compound, symmetry, method, result
K₃ScV₂O₈, "P3̄m1, trigonal", ML-DFT-r2SCAN, ion-clamped dielectric constant 3.36
CaCrO(PO₄), "C2/c, monoclinic", ML-r2SCAN+U and PBEsol+U, ion-clamped dielectric constant 4.04
TaBeNiBO₆, "P2₁/c, monoclinic", "ML-HSE06, on the structure from r2SCAN", HSE06 electronic dielectric constant 4.00
Cu₃PdCl₁₀, "P2/c, monoclinic", ML-r2SCAN+U+rVV10 and HSE06, ion-clamped dielectric constant 4.79
RaGdAgS₃, "C2/m, monoclinic", ML-r2SCAN and r2SCAN+rVV10, ion-clamped dielectric constant 6.12
BeIn4S7, Cm, ML-DFT-HSE06, ion-clamped dielectric constant 5.86
BaMg₂Sb₂, "P3̄m1, trigonal", ML-PBEsol+U, ion-clamped dielectric constant 9.4
HgS, "R3m, rhombohedral", ML-HSE06+D3, ion-clamped dielectric constant 7.95
K₃Na₂AlGe₂S₈, "I4̄m2, tetragonal", ML-DFT-r2SCAN, clamped-ion permittivity ε∞ computed with the r2SCAN functional 3.81
ScTiSbO₆, "P6₃22, hexagonal", ML-DFT-r2SCAN, clamped-ion permittivity ε∞ computed with the r2SCAN functional 4.81
CaAgTiTaO₆, "P1̄, triclinic", ML-DFT-r2SCAN, clamped-ion permittivity ε∞ computed with the r2SCAN functional 5.58
Ca₂ZnB₆O₁₂, "P1̄, triclinic", ML-DFT-HSE06, ion-clamped dielectric constant 2.67
BaGd₂ZnS₅, "Pnma, orthorhombic", ML-r2SCAN and HSE06, ion-clamped dielectric constant 5.89
Tb₃GdCrFe₃O₁₂, "Pnma, orthorhombic", ML-DFT-HSE06, ion-clamped dielectric constant 4.88
Cs₈Mo₃AsO₁₆, "P1̄, triclinic", ML-DFT-HSE06, ion-clamped dielectric constant 2.73
MgCd3S4, Amm2, ML-HSEsol, ion-clamped dielectric constant 4.76